Machine-learning estimates, not calculations

According to estimated HSE, K on Zr's site next to a vacancy of Zr in HfZrO4 (space group Pc) (an ordered alloy) has a pair binding energy (K_Zr^{-} + V_Zr^{0} ⇌ (K_Zr-V_Zr)^{-}, > 0 is attractive) of 2.11 eV.
According to surrogate HSE, Ta on Ga's site next to a vacancy of Ga in beta-Ga2O3 (space group C2/m) has a pair binding energy (neutral defects, > 0 is attractive) of 5.85 eV.
According to surrogate HSE, the (P_Ga–Sr_Ga) defect complex in cubic gallium arsenide has a pair binding energy (P_Ga^{2+} + Sr_Ga^{-} ⇌ (P_Ga-Sr_Ga)^{+}, > 0 is attractive) of 0.92 eV.
According to surrogate HSE, Te on O's site next to interstitial C in alpha-quartz SiO2 (space group P3221) has a pair binding energy (Te_O^{0} + C_i^{2+} ⇌ (Te_O-C_i)^{2+}, > 0 is attractive) of 1.74 eV.
According to ML-HSE, the (Ga_Ge–Y_Ge) defect complex in argutite (germania) (remark: shallow levels aren't counted) has a (-/2-) charge transition level above the VBM of 1.27 eV.
At the ML-predicted HSE level, the (C_Si–Cd_C) defect complex in 4H-silicon carbide (space group P63mc, No. 186) shows a pair binding energy (C_Si^{0} + Cd_C^{2+} ⇌ (C_Si-Cd_C)^{2+}, > 0 is attractive) of 2.37 eV.
At the ML-r²SCAN level, Au diffusing interstitially in rhombohedral lithium tantalate (q=+1) shows a migration barrier of 1.17 eV.
At the ML-estimated r²SCAN level, V_O-mediated Cl_O diffusion in wurtzite beryllium oxide (q=+3) shows a migration barrier of 3.57 eV.
According to ML-predicted r²SCAN, V_Y-mediated Nb_Y diffusion in bixbyite yttria (q=-1) has a migration barrier of 3.29 eV.
According to ML-predicted HSE, Be on In's site next to Ti on Ga's site in CuAu-I ordered InGaAs2 (space group P-4m2) (an ordered alloy) has a pair binding energy (Be_In^{-} + Ti_Ga^{+} ⇌ (Be_In-Ti_Ga)^{0}, > 0 is attractive) of 0.26 eV.
According to ML-predicted HSE, F on Sb's site next to interstitial K in zinc-blende GaSb (space group F-43m) has a pair binding energy (F_Sb^{0} + K_i^{+} ⇌ (F_Sb-K_i)^{+}, > 0 is attractive) of 0.63 eV.
At the surrogate HSE level, the (Sr_Hf–Mn_i) defect complex in m-hafnia (remark: shallow levels aren't counted) shows a (+/0) charge transition level above the VBM of 2.51 eV.